hexagonal Zr6ZnS2 (P-62m)
functional: ML-r2SCAN
Poisson's ratio: 0.286

orthorhombic Mn2Zn2Ga8PRu2 (C2221)
functional: ML-r2SCAN
absorptive part ε_2 of the interband dielectric function averaged from 800 to 2500 nm: 25.8

tetragonal Zn3Au4Ge (I4/mmm)
functional: ML-r2SCAN
optical reflectivity R at 450 nm: 73.4 %

Pb4O2(SeO4)(OH)2 (P-1)
functional: ML-r²SCAN+rVV10
bandgap calculated with spin–orbit coupling (SOC): 3.04 eV